Rough figures, taken from calculations and perturbed at random.

Approximate HSE06 predicts the binding energy (positive if they attract) (between neutral defects) for the V_O-P_Si associate in zircon-type HfSiO₄ to be about 1.3 eV.
The approximate HSE06 with spin–orbit coupling hole barrier from the first layer into the second for the ZnₓMg₁₋ₓS (x = 0.875)/ZnS heterojunction, (001) orientation, at the in-plane lattice constant of ZnS₀.₉₃₇₅Se₀.₀₆₂₅ is -0.34 eV.
Property: shift of the electron barrier; system: Sb substituting for Si in the amorphous Ti₀.₅₀(Si,Ge)0.50 contact film on Si₀.₅Ge₀.₅ (site 22 with 7 Ti, 1 Ge and 1 Si neighbors, wide sample 4); approximate HSE06 with spin–orbit coupling value: 0.01 eV.
The entry for Al on In's site next to Zn on In's site in bixbyite In2O3 (Ia-3) (remark: the host may rearrange around Al_In–Zn_In(+1)) records the approximate HSE06 transition level below conduction band (+1/0) as 1.74 eV.
Approximate HSE06 with spin–orbit coupling puts the hole barrier from the first layer into the second for Si0.53125Ge0.46875/Si0.875Sn0.125 on Si0.25Ge0.75(110) at about 0.0 eV.
